Q: What does ML-r2SCAN+U+rVV10 shifted to the HSE06 gap give for monoclinic CdTi<sub>2</sub>Br<sub>6</sub> (C2/m, monoclinic)?
A: The predicted absorption onset relative to the band gap is 0.202 eV.

Q: What does ML-r2SCAN shifted to the HSE06 gap give for monoclinic Ga<sub>6</sub>Bi<sub>4</sub>Se<sub>15</sub> (Cm, monoclinic)?
A: The predicted absorption onset relative to the band gap is 0.195 eV.

Task: estimate the ML-r2SCAN+rVV10 shifted to the HSE06 gap result for orthorhombic RbSb<sub>3</sub>O<sub>4</sub>Br<sub>2</sub> (Amm2, orthorhombic).
Answer: predicted absorption onset relative to the band gap 0.485 eV

Q: What does ML-r2SCAN shifted to the HSE06 gap give for orthorhombic Ba<sub>2</sub>Y<sub>2</sub>FeRhO<sub>8</sub> (Pnma, orthorhombic)?
A: The predicted absorption onset relative to the band gap is 0.123 eV.

Q: What does ML-r2SCAN+U shifted to the HSE06 gap give for triclinic AsMn(BO<sub>3</sub>)<sub>2</sub> (P-1, triclinic)?
A: The predicted absorption onset relative to the band gap is 0.149 eV.

Q: What does ML-r2SCAN+U shifted to the HSE06 gap give for triclinic CaCo<sub>2</sub>(NbO<sub>4</sub>)<sub>2</sub> (P-1, triclinic)?
A: The predicted absorption onset relative to the band gap is 0.152 eV.

Q: What does ML-r2SCAN shifted to the HSE06 gap give for monoclinic aluminum chloride (C2/m, monoclinic)?
A: The predicted absorption onset relative to the band gap is 0.328 eV.

Q: What does ML-r2SCAN shifted to the HSE06 gap give for monoclinic Na<sub>4</sub>Sn<sub>3</sub>Se<sub>8</sub> (C2/c, monoclinic)?
A: The predicted absorption onset relative to the band gap is 0.119 eV.

Task: estimate the ML-r2SCAN shifted to the HSE06 gap result for hexagonal CaY<sub>4</sub>Ge<sub>3</sub>O<sub>13</sub> (P6<sub>3</sub>, hexagonal).
Answer: predicted absorption onset relative to the band gap 0.191 eV

Q: What does ML-r2SCAN shifted to the HSE06 gap give for monoclinic K<sub>2</sub>USeO<sub>7</sub> (P2<sub>1</sub>/c, monoclinic)?
A: The predicted absorption onset relative to the band gap is 0.112 eV.

Task: estimate the ML-r2SCAN shifted to the HSE06 gap result for orthorhombic BePtO<sub>3</sub> (Pnma, orthorhombic).
Answer: predicted absorption onset relative to the band gap 0.206 eV

Q: What does ML-r2SCAN+rVV10 shifted to the HSE06 gap give for PbSn3Se4 (Pm)?
A: The predicted absorption onset relative to the band gap is 0.437 eV.

Task: estimate the ML-r2SCAN shifted to the HSE06 gap result for orthorhombic Li<sub>2</sub>Ni<sub>2</sub>(SO<sub>4</sub>)<sub>3</sub> (C222<sub>1</sub>, orthorhombic).
Answer: predicted absorption onset relative to the band gap 0.109 eV

Task: estimate the ML-r2SCAN+rVV10 shifted to the HSE06 gap result for monoclinic Rb<sub>2</sub>TlTeHO (C2, monoclinic).
Answer: predicted absorption onset relative to the band gap 0.147 eV

Task: estimate the ML-r2SCAN+rVV10 shifted to the HSE06 gap result for tetragonal CuAlI<sub>4</sub> (I-4, tetragonal).
Answer: predicted absorption onset relative to the band gap 0.106 eV

Task: estimate the ML-r2SCAN shifted to the HSE06 gap + SOC result for orthorhombic beryllium fluoride (Ibam, orthorhombic).
Answer: predicted absorption onset relative to the band gap 0.498 eV

Q: What does ML-r2SCAN shifted to the HSE06 gap give for rhombohedral Rb<sub>3</sub>Ta<sub>3</sub>V<sub>2</sub>P<sub>4</sub>O<sub>24</sub> (R-3m, rhombohedral)?
A: The predicted absorption onset relative to the band gap is 0.135 eV.

Q: What does ML-r2SCAN shifted to the HSE06 gap give for monoclinic CsNi(SCN)<sub>3</sub> (P2<sub>1</sub>/c, monoclinic)?
A: The predicted absorption onset relative to the band gap is 0.099 eV.

Task: estimate the ML-r2SCAN+U shifted to the HSE06 gap result for monoclinic AgGeNiF<sub>6</sub> (C2/c, monoclinic).
Answer: predicted absorption onset relative to the band gap 0.309 eV

Q: What does ML-r2SCAN+rVV10 shifted to the HSE06 gap give for tetragonal LiHoS<sub>2</sub> (P-42<sub>1</sub>m, tetragonal) (remark: 4f levels left out)?
A: The predicted absorption onset relative to the band gap is 0.729 eV.

Q: What does ML-r2SCAN+rVV10 shifted to the HSE06 gap give for triclinic C<sub>30</sub>H<sub>44</sub>As<sub>2</sub>PtS<sub>2</sub> (P-1, triclinic)?
A: The predicted absorption onset relative to the band gap is 0.120 eV.

Task: estimate the ML-r2SCAN shifted to the HSE06 gap result for tetragonal RbTl(HF<sub>2</sub>)<sub>2</sub> (I422, tetragonal).
Answer: predicted absorption onset relative to the band gap 0.162 eV

Q: What does ML-r2SCAN+U shifted to the HSE06 gap give for triclinic Rb<sub>4</sub>Co<sub>3</sub>F<sub>10</sub> (P-1, triclinic)?
A: The predicted absorption onset relative to the band gap is 0.748 eV.

Q: What does ML-r2SCAN shifted to the HSE06 gap give for monoclinic K<sub>2</sub>NiRh<sub>2</sub>S<sub>6</sub> (C2/m, monoclinic)?
A: The predicted absorption onset relative to the band gap is 0.102 eV.